Machine-learning estimates, not calculations

Au (100) deposited on ZrMo₂ (111) was studied in ML-estimated r²SCAN+rVV10, where its work of separation equals 4.06 J/m².
Tb (0001) deposited on ScPt₃ (111) was studied in ML-estimated r²SCAN+rVV10, where its work of separation equals 3.91 J/m².
NbAu₂ (10-11) deposited on Ag₂SiO₃ (010) was studied in ML-estimated r²SCAN+rVV10 (remark: this method failed a lab check: work of separation), where its work of separation equals 2.58 J/m².
R-3m GeSb2Te4(0001) on Pnnm Bi2O2S(110) was studied in ML-estimated r²SCAN+rVV10, where its work of separation equals 0.29 J/m².
Within ML-estimated r²SCAN+rVV10, R-3m RbSmS2(10-14) on F-43m CdSe(110) is found to have a work of separation of 0.58 J/m².
TbTe (100) deposited on SrSn (001) was studied in ML-estimated r²SCAN+rVV10, where its work of separation equals 0.64 J/m².
TiO (201) deposited on CuAu₃ (110) was studied in ML-estimated r²SCAN+rVV10, where its work of separation equals 2.68 J/m².
Pb(001) on ReB2(10−10) (rhenium diboride structure) was studied in ML-estimated r²SCAN+rVV10 (remark: this method has passed no lab check, and failed one on pairs that react), where its work of separation equals 2.09 J/m².